molybdenum-tellurium-selenium glass (35 at.% Mo, 48 at.% Te and 17 at.% Se) by ML-r2SCAN+rVV10 (remark: a learned potential made the glass) → formation energy -0.23 eV per atom
Sn15.2Al10.4Ga5.9In5.5O63 glass by ML-r2SCAN+rVV10 (remark: a learned potential made the glass) → formation energy -2.16 eV per atom